Estimates, from a fitted model

For each compound: ML-estimated volume per atom [Å³ per atom]; ML-estimated Debye characteristic temperature [K]
TiCl5 [C2/m] 28.9 160
Y5Cu19B6 13.10 372
CrCuSe2F6 15.02 247
BaBH12C10S8 14.42 232
SnV1.9P0.1O7 15.62 397
RbNd2CoTe5 32.0 163
C4RhNO5 16.66 251
VH8Cs3F6 15.80 195
Ca2NiP5H7ClO4 13.34 363
SrSmO2 16.33 380
ZnC24N2F20 12.50 231
Ce3AlCo3CuS11 20.0 310
Na2ZrSi3O9 12.82 551
Na0.92Cs0.08AgTe 26.7 168
Co9BiH6C3O 9.05 426
Ba8H9BrNOF3 [P1] 20.2 223